Estimates, from a fitted model

Columns: ML-estimated fundamental gap [eV]; ML-estimated total thermal conductivity [W/(m K)]; ML-estimated formation enthalpy [eV atom⁻¹]; ML-estimated melting point [K]
CuGa0.7In0.3Te2: 1.19 3.4 -0.35 1055
Cu0.65Ga0.615As0.225Ge0.15S2: 1.94 1.5 -0.59 1106
BiSeI0.9Cl0.1: 1.29 0.60 -0.38 823
Al4Te3: 1.51 2.3 -0.42 1112
ordered Ba0.75Ca0.25Se: 3.32 2.7 -2.30 1973
Y6ZnSi2Se14: 2.13 0.9 -1.61 1468
Hg0.94Zn0.06As2: 0.66 1.0 0.01 739
LiTe2AgZn: 1.72 0.80 -0.57 1080
Ag2InAl0.85Ga0.15Te4: 1.48 0.9 -0.36 1050
RbSb(PS3)2: 2.85 0.9 -0.59 786
CaTiS3: 0.78 1.0 -1.80 1396
Cs2BeO2: 4.06 1.1 -2.05 1071
Cu0.55Ag0.24Tl0.16ScTe2: 0.43 1.0 -0.95 1334
Sr0.03Ca0.97F2: 11.26 7.2 -4.24 1628
Sr0.01Ba0.99Sb3: 0.41 1.4 -0.63 1097
Rb2CdGe3Se8: 2.24 0.60 -0.70 889